amorphous Ni82Lu11Si7 oxide was studied in ML-r²SCAN+rVV10 (remark: a learned potential made the glass), where its Young's modulus E equals 103 GPa.
Within ML-r2SCAN, the (152) orthorhombic GaGe$_2$Te$_2$Se surface in Imm2, No. 44 is found to have a surface formation energy of 0.19 J m-2.
Within ML-r²SCAN+rVV10, Ta$_{0.56}$N$_{0.44}$ glass (ρ = 2.151 g/cm³) (remark: a learned potential made the glass) is found to have a formation energy of -0.87 eV per atom.
Within ML-r²SCAN+rVV10, glassy Ta–In (90 at.% Ta and 10 at.% In) (remark: a learned potential made the glass) is found to have a Young's modulus E of 131 GPa.
Within ML-r2SCAN, the (021) surface of Na3AuO2 in Ibam is found to have a valence band maximum below the vacuum level of 2.90 eV.
Within ML-r²SCAN+rVV10, rhombohedral K$_3$TlCs$_4$Cl$_8$ in R-3m, No. 166 is found to have a ΔH$_f$ of -2.14 eV per atom.
monoclinic BiIn$_4$Ta$_3$ in C2/m, No. 12 was studied in ML-r2SCAN, where its estimated bandgap energy equals 0.00 eV.
tetragonal RhFeCuF$_6$ in P4$_2$nm, No. 102 was studied in ML-r2SCAN, where its free-carrier plasma frequency equals 0.46 eV.